Neural-network predictions for real and hypothetical materials (not simulated directly).

Task: estimate the ML-DFT-HSE06 result for the (110) surface of CrPO4 (C2/m) (from the bulk band edges).
Answer: IP 7.95 eV

Task: estimate the ML-DFT-HSE06 result for the (121) ZnSbF7 surface (Imma) (from the bulk band edges).
Answer: IP 11.07 eV

Task: estimate the ML-DFT-HSE06 result for the (10-1) Sc3BiS6 surface (P21/m) (from the bulk band edges).
Answer: IP 6.10 eV

Q: What does ML-DFT-r2SCAN give for the (11-20) surface of KNbAt2 (P63/mmc) (from the bulk band edges)?
A: The IP is 3.56 eV.

Task: estimate the ML-DFT-r2SCAN result for the (010) ordered Zr0.5Hf0.5O2 surface (P2/c) (from the bulk band edges).
Answer: IP 8.21 eV

Task: estimate the ML-DFT-HSE06 result for the (100) surface of MgV2S6 (C2/c) (from the bulk band edges).
Answer: IP 6.90 eV

Q: What does ML-DFT-r2SCAN give for the (10-1) MgCuAg2F6 surface (P21/c) (from the bulk band edges)?
A: The IP is 6.27 eV.

Task: estimate the ML-r²SCAN+rVV10 result for the (001) InK3As2 surface (C2/c) (from the bulk band edges).
Answer: IP 2.77 eV

Task: estimate the ML-DFT-r2SCAN result for the (110) AgGe2BO6 surface (C2/c) (from the bulk band edges).
Answer: IP 7.09 eV

Q: What does ML-DFT-HSE06 give for the (100) ordered Sn0.5Ge0.5O2 surface (Cmmm) (from the bulk band edges)?
A: The IP is 9.15 eV.

Task: estimate the ML-DFT-HSE06 result for the (001) V3Nb2Li3O7F24 surface (P-1) (from the bulk band edges).
Answer: IP 9.46 eV

Q: What does ML-DFT-HSE06 give for the (010) surface of Na2MgSiO4 (Pc) (from the bulk band edges)?
A: The IP is 6.58 eV.

Task: estimate the ML-DFT-r2SCAN result for the (110) CeCaP2 surface (I41/amd) (from the bulk band edges).
Answer: IP 4.31 eV

Q: What does ML-DFT-HSE06 give for the (211) surface of Cd3(HPO4)(SO3)2·H2O (P-1) (from the bulk band edges)?
A: The IP is 8.47 eV.

Q: What does ML-DFT-r2SCAN give for the (110) CoBiO3 surface (P4mm) (from the bulk band edges)?
A: The IP is 6.03 eV.

Task: estimate the ML-DFT-r2SCAN result for the (010) HfNaF5 surface (P-1) (from the bulk band edges).
Answer: IP 9.19 eV

Q: What does ML-DFT-r2SCAN give for the (010) ZrO5Te surface (C2/c) (from the bulk band edges)?
A: The IP is 7.88 eV.

Task: estimate the ML-DFT-HSE06 result for the (010) VPO4F surface (C2/c) (from the bulk band edges).
Answer: IP 9.16 eV

Q: What does ML-DFT-HSE06 give for the (021) surface of SiS2 (Pbca) (from the bulk band edges)?
A: The IP is 7.28 eV.

Q: What does ML-r²SCAN+rVV10 give for the (0001) CuBa5As3 surface (P63/mcm) (from the bulk band edges)?
A: The IP is 2.22 eV.

Q: What does ML-r²SCAN+rVV10 give for the (01-111) Sb2Te2S surface (R-3m) (from the bulk band edges)?
A: The IP is 4.60 eV.

Task: estimate the ML-DFT-HSE06 result for the (100) Ag4Al2NbAsO10 surface (C2/c) (from the bulk band edges).
Answer: IP 6.10 eV

Task: estimate the ML-DFT-HSE06 result for the (11-1) SnF4 surface (P21/c) (from the bulk band edges).
Answer: IP 12.06 eV

Q: What does ML-DFT-HSE06 give for the (001) MoTbO4Br surface (P21/c) (from the bulk band edges) (remark: 4f levels left out)?
A: The IP is 8.29 eV.

Q: What does ML-DFT-r2SCAN give for the (01-1) TlNa7AsF11 surface (P-1) (from the bulk band edges)?
A: The IP is 5.39 eV.

Q: What does ML-DFT-r2SCAN give for the (100) BiLi3O3 surface (P21/c) (from the bulk band edges)?
A: The IP is 5.00 eV.

Q: What does ML-DFT-HSE06 give for the (10-13) Cd3Be3Lu4Se12 surface (P-3c1) (from the bulk band edges)?
A: The IP is 6.12 eV.

Q: What does ML-DFT-HSE06 give for the (110) surface of KIrP2O7 (P21/c) (from the bulk band edges)?
A: The IP is 6.23 eV.

Q: What does ML-DFT-r2SCAN give for the (100) Er2SiO5 surface (C2/c) (from the bulk band edges) (remark: 4f levels left out)?
A: The IP is 6.35 eV.

Q: What does ML-DFT-HSE06 give for the (101) PtSe surface (P42/mmc) (from the bulk band edges)?
A: The IP is 6.03 eV.

Q: What does ML-DFT-r2SCAN give for the (10-10) surface of Y3AgTiPo7 (P63) (from the bulk band edges)?
A: The IP is 4.73 eV.

Task: estimate the ML-DFT-HSE06 result for the (010) C4H12CaO10 surface (P-1) (from the bulk band edges).
Answer: IP 7.18 eV